Machine-learning estimates, not calculations

Q: What does ML-estimated HSE06 give for the 1NN complex of the W-on-Hf substitution with the Ta-on-Hf substitution in monoclinic HfO2 (remark: shallow levels aren't counted)?
A: The transition level above valence band (-1/-2) is 5.34 eV.

Task: estimate the ML-r2SCAN result for As atom at an interstitial site, q = +1 in monoclinic ZrO2.
Answer: long-range migration barrier 2.56 eV

Q: What does ML-estimated HSE06 give for Be on the Si site next to substitutional Cl on the Si sublattice in 4H-SiC in P63mc?
A: The binding energy associated with Be_Si(-2) + Cl_Si(+1) → Be_Si–Cl_Si(-1) is 1.51 eV.

Task: estimate the ML-HSE06 result for the H_i defect as a nearest neighbour of an extra Li atom between lattice sites in wurtzite GaN.
Answer: neutral-state association energy 1.75 eV

Q: What does ML-r2SCAN give for interstitially diffusing Mn carrying total charge +3 in Al2O3 in C2/m (θ-phase)?
A: The migration barrier is 0.97 eV.

Q: What does ML-HSE06 give for a H_i interstitial beside a vacant Si site in α-quartz SiO2?
A: The charge-neutral pair binding energy is 4.84 eV.

Task: estimate the ML-HSE06 result for the La-on-In substitution directly beside a single Nb atom replacing In in bixbyite In2O3 in Ia-3.
Answer: binding energy of the neutral pair 0.2 eV

Q: What does ML-predicted HSE06 give for a vacancy left by a missing Si atom paired with Ge at a site normally held by Si at nearest-neighbour distance in orthorhombic Si2N2O (remark: shallow levels aren't counted)?
A: The -2/-3 thermodynamic level (from VBM) is 3.89 eV.

Q: What does ML-predicted HSE06 give for the nearest-neighbour configuration of the Co_i defect and one N atom in place of a host Te atom in cubic CdTe?
A: The binding energy when E_F lies at the valence band's top is 0.89 eV.

Task: estimate the ML-predicted HSE06 result for the Si_As-Cu_i pair in zinc-blende GaAs.
Answer: binding energy, neutral complex from neutral partners 1.9 eV

Q: What does ML-HSE06 give for the V_Si-Cu_i pair in diamond cubic Si in Fd-3m?
A: The defect-pair binding energy for v_Si(0) + Cu_i(+1) → v_Si–Cu_i(+1) is 1.22 eV.

Q: What does estimated HSE06 give for a complex of a Nb atom occupying a Ga site and an O interstitial in β-Ga2O3?
A: The binding energy of the +2 complex is 0.36 eV.

Q: What does ML-HSE06 give for the 1NN complex of an extra H atom between lattice sites with substitutional Sn on the Si site in β-Si3N4?
A: The binding energy (positive if they attract) (Sn_Si(-2) + H_i(-1) → Sn_Si–H_i(-3)) is -0.71 eV.

Task: estimate the ML-HSE06 result for the P-on-O substitution directly beside H at an interstitial site in wurtzite ZnO in P63mc.
Answer: binding energy with the Fermi level at the valence band's top -0.76 eV

Task: estimate the estimated HSE06 result for the 1NN complex of a vacancy left by a missing Hf atom with one W atom in place of a host Hf atom in Hf0.5Zr0.5O2 in hafnia's polar orthorhombic form, with Hf and Zr in alternate (001) planes (remark: shallow levels aren't counted).
Answer: -7/-8 level below the conduction band minimum 0.05 eV

Q: What does ML-HSE06 give for Si migration by the interstitial mechanism in GaP in F-43m (zinc-blende, charge +2)?
A: The migration barrier is 1.25 eV.